| compound | space group | case | theory | remark | result |
|---|---|---|---|---|---|
| amorphous Si70Al30 oxynitride with 20% N | - | - | ML-DFT-r2SCAN | a learned potential made the glass | predicted band gap including tail states 3.93 eV |
| RbKSnO₃ | C2/c, no. 15 | - | ML-DFT-r2SCAN | - | formation energy per atom -1.77 eV atom⁻¹ |
| HoAsO₄ | I4₁/amd, no. 141 | Kᵢ defect, in the growth that favours it most | ML-r²SCAN with HSE06 band edges | further charges may be stable | formation energy (EF = Eg/2) 3.67 eV |
| Immm V₃B₄(112)/Fdd2 Ba₃P₄(100) | - | - | ML-r²SCAN+rVV10 | this method failed a lab check | W_sep 1.92 J m⁻² |